ML-r²SCAN predicts that TiTaO₄ (space group Cmmm) has a formation energy of -3.17 eV/atom.

ML-r²SCAN predicts that LiHfNi₂BPdO₈ (space group P1̄) has a formation energy of -1.96 eV/atom.

ML-r²SCANh predicts that Cu16ZnGa6MoB8S32 (space group P1) has a formation energy of -0.56 eV/atom.

ML-GGA-PBEsol gives ZrPtAl (space group P2/c) a formation energy of -1.02 eV/atom.

ML-r²SCAN predicts that Y₂RuPt₃Al₄ (space group P4̄m2) has a formation energy of -1.10 eV/atom.

ML-r²SCAN+U gives Mg₅V₂O₇ (space group P3m1) a formation energy of -2.79 eV/atom.

ML-r²SCAN gives ZrScNi₂Se₂ (space group Cmcm) a formation energy of -1.06 eV/atom.

ML-r²SCAN gives Y₂Ir₂Ru₉W (space group P6̄m2) a formation energy of -0.15 eV/atom.